Machine-learning estimates, not calculations

ML-predicted HSE gives the (O$_{i}$ + La$_{Hf}$) complex in polar orthorhombic HfO$_{2}$ (Pca2$_{1}$, orthorhombic) (remark: shallow levels aren't counted) a (2+/+) level relative to the valence band maximum of 0.61 eV.
ML-estimated HSE gives C on O's site next to Nb on Al's site in alpha-Al2O3 (R-3c) (remark: shallow levels aren't counted) a (4+/2+) level relative to the valence band maximum of 2.08 eV.